Estimates, from a fitted model

For each compound: ML-estimated bulk modulus [GPa]; ML-estimated average atomic volume [Å³]; ML-estimated coefficient of linear thermal expansion [10⁻⁶/K]; ML-estimated Debye temperature [kelvin]; ML-estimated formation enthalpy [eV/atom]
Gd$_{12}$GeNi$_{6}$: 56 24.0 13.9 200 -0.39
B$_{4}$ILaO$_{8}$: 55 14.23 14.4 350 -2.68
ytterbium vanadium germanide (YbVGe) (P6$_{3}$/mmc): 85 18.97 12.8 260 -0.58
Zn(BrO$_{3}$)$_{2}$: 20.8 14.84 35.4 240 -0.36
barium lanthanum magnesium oxide (Ba$_{0.19}$La$_{0.81}$MgO$_{2.833}$): 128 12.98 12.1 470 -3.28
RbBSi$_{3}$O$_{8}$ (P$\bar{1}$): 64 13.02 11.7 530 -2.98
terbium gallium oxide (TbGaO$_{3}$): 188 11.34 8.8 510 -3.12
holmium iridium selenide (Ho$_{2}$Ir$_{2}$Se$_{7}$): 85 21.3 9.8 220 -1.10
Sn-Mo compound Sn$_{7}$Mo$_{3}$: 108 20.9 12.4 270 -0.04
rubidium iridium oxide (Rb$_{2}$IrO$_{3}$): 46.8 18.56 22.0 220 -1.33
Zr$_{3}$SiC$_{2}$: 174 14.82 7.8 600 -1.01
yttrium silver selenide (YAgSe$_{2}$): 54 24.8 13.0 210 -1.39
vanadium selenide (V$_{4}$Se$_{10}$): 43.7 20.5 15.0 220 -0.64
lithium silver oxide (Li$_{2}$AgO$_{3}$): 72 9.99 20.4 410 -1.18
Mg$_{3}$Sb$_{0.985}$Y$_{0.01}$Bi$_{0.995}$Te$_{0.01}$: 43.1 26.6 20.6 190 -0.43
Li$_{5}$Y$_{4}$HfNiPd$_{4}$: 63 19.37 17.4 220 -0.50